Surrogate-model predictions

## monoclinic Pt6Si5(001)/fcc Pt(111)
ML-predicted r²SCAN+rVV10 results
work of separation W_sep: 4.6 J/m²

## hexagonal ZrB2(0001)/hexagonal La(0001)
ML-predicted r²SCAN+rVV10 results
work of separation W_sep: 4.1 J/m²

## CsCl-type LiTl(110)/cubic Rb2O(111)
ML-predicted r²SCAN+rVV10 results
remark: this method failed a lab check: work of separation
work of separation W_sep: 0.3 J/m²

## I4/mmm Hf3Te2(001) on F-43m ZnS(110)
ML-predicted r²SCAN+rVV10 results
remark: this method failed a lab check: work of separation
work of separation W_sep: 0.3 J/m²

## P63/mmc NbSe2(0001) on I4/mmm Y2BiO2(101)
ML-predicted r²SCAN+rVV10 results
work of separation W_sep: 1.1 J/m²

## monoclinic Nb2Se3(10-1)/delafossite PtCoO2(0001)
ML-predicted r²SCAN+rVV10 results
work of separation W_sep: 2.9 J/m²

## monoclinic TaAs2(10-1)/trigonal NiTe2(0001)
ML-predicted r²SCAN+rVV10 results
work of separation W_sep: 0.5 J/m²

## bcc Ta(110)/orthorhombic K2PtS2(001)
ML-predicted r²SCAN+rVV10 results
remark: this method failed a lab check: work of separation
work of separation W_sep: 0.4 J/m²